Machine-learning estimates, not calculations

Q: What does surrogate r2SCAN+rVV10 give for an AgMg(110) coating on B-type pentoxide-structured Ta2O5(111) (remark: this method failed a lab check: a work of adhesion's change between two substrates)?
A: The work of separation is 1.1 J/m².

Task: estimate the surrogate r2SCAN+rVV10 result for Zr3Si(110) (P42/n) covered by YbIn(100) (Pm-3m).
Answer: work of separation 3 J/m²